Approximate values: calculated results with some random noise added.

With exchange and correlation described by approximate HSE06 + SOC, the valence band lineup (ZnSe measured from Zn0.3125Cd0.6875S0.75Se0.25) for the ZnSe–Zn0.3125Cd0.6875S0.75Se0.25 heterointerface, coherently strained to (001)-oriented ZnSe is about 0.44 eV.
Note on the β-Al0.75Ga1.25O3–β-Al0.5In0.25Ga1.25O3 heterointerface, coherently strained to (001)-oriented β-Ga2O3 (remark: this method failed a lab check: barrier for holes): valence band lineup (β-Al0.75Ga1.25O3 measured from β-Al0.5In0.25Ga1.25O3) with approximate dielectric-dependent hybrid + SOC is -0.1 eV.
For a system consisting of Si0.21875Ge0.75Sn0.03125/Ge on Ge(001), the approximate HSE06 + SOC valence band lineup (Si0.21875Ge0.75Sn0.03125 measured from Ge) is about -0.04 eV.
The approximate HSE06 + SOC valence band lineup (CdSe0.3125Te0.6875 measured from MgSe0.25Te0.75) for the CdSe0.3125Te0.6875–MgSe0.25Te0.75 heterointerface, coherently strained to (110)-oriented MgSe0.25Te0.75 is about 0.88 eV.
If approximate dielectric-dependent hybrid + SOC is used for the KNbO3–K0.5Ag0.5NbO3 heterointerface, coherently strained to (001)-oriented KNbO3, the resulting valence band lineup (KNbO3 measured from K0.5Ag0.5NbO3) is about -0.28 eV.
For the In0.375Al0.625As–In0.8125Al0.1875As heterointerface, coherently strained to (001)-oriented InP, the approximate HSE06 + SOC valence band lineup (In0.375Al0.625As measured from In0.8125Al0.1875As) is -0.12 eV.
For the AlAs–AlAs0.6875P0.3125 heterointerface, coherently strained to (001)-oriented GaAs, approximate HSE06 + SOC gives the valence band lineup (AlAs measured from AlAs0.6875P0.3125) as about 0.1 eV.
The approximate HSE06 + SOC data give the valence band lineup (GaN measured from In0.25Al0.1875Ga0.5625N) for the GaN–In0.25Al0.1875Ga0.5625N heterointerface, coherently strained to (0001)-oriented GaN (remark: this method failed a lab check: barrier for holes) as about -0.05 eV.
Q: What is the approximate dielectric-dependent hybrid + SOC valence band lineup (β-Al0.25Ga1.75O3 measured from β-In0.25Ga1.75O3) for the β-Al0.25Ga1.75O3–β-In0.25Ga1.75O3 heterointerface, coherently strained to (−201)-oriented β-Ga2O3 (remark: this method failed a lab check: barrier for holes)? A: about 0.02 eV.
The valence band lineup (InAs0.375P0.625 measured from In0.9375Al0.0625As0.25P0.75) obtained with approximate HSE06 + SOC for InAs0.375P0.625/In0.9375Al0.0625As0.25P0.75 on InP(001) is 0.2 eV.
For the valence band lineup (In0.4375Ga0.5625P measured from AlAs0.1875P0.8125) for the In0.4375Ga0.5625P–AlAs0.1875P0.8125 heterointerface, coherently strained to (001)-oriented Al0.125Ga0.875As, the approximate HSE06 + SOC value is about 0.33 eV.
For reference, the approximate HSE06 + SOC valence band lineup (In0.25Ga0.75As0.5625Sb0.4375 measured from GaAs0.25Sb0.75) for In0.25Ga0.75As0.5625Sb0.4375/GaAs0.25Sb0.75 on InAs0.5625P0.4375(001) is -0.21 eV.
The approximate HSE06 + SOC number for the valence band lineup (Al0.8125Ga0.1875As0.125P0.875 measured from GaP) of the Al0.8125Ga0.1875As0.125P0.875–GaP heterointerface, coherently strained to (001)-oriented GaP is -0.23 eV.
Property: valence band lineup (In0.625Al0.3125Ga0.0625P measured from In0.3125Al0.6875As0.3125P0.6875); system: In0.625Al0.3125Ga0.0625P/In0.3125Al0.6875As0.3125P0.6875 on GaAs(001); approximate HSE06 + SOC value: about 0.2 eV.
For a system consisting of the β-Al0.75Ga1.25O3–β-Al1.25Ga0.75O3 heterointerface, coherently strained to (010)-oriented β-Ga2O3 (remark: this method failed a lab check: barrier for holes), the approximate dielectric-dependent hybrid + SOC valence band lineup (β-Al0.75Ga1.25O3 measured from β-Al1.25Ga0.75O3) is about 0.2 eV.
Property: valence band lineup (InAs0.75Sb0.25 measured from In0.4375Ga0.5625Sb); system: the InAs0.75Sb0.25–In0.4375Ga0.5625Sb heterointerface, coherently strained to (001)-oriented In0.5Ga0.5Sb (remark: a layer has next to no gap); approximate HSE06 + SOC value: about -0.36 eV.
Note on KTa0.25Nb0.75O3/BaHf0.25Ti0.75O3 on BaHf0.25Ti0.75O3(001): valence band lineup (KTa0.25Nb0.75O3 measured from BaHf0.25Ti0.75O3) with approximate dielectric-dependent hybrid + SOC is about -0.1 eV.
If approximate HSE06 + SOC is used for the In0.6875Al0.3125As0.75P0.25–InP heterointerface, coherently strained to (001)-oriented InP, the resulting valence band lineup (In0.6875Al0.3125As0.75P0.25 measured from InP) is about 0.50 eV.
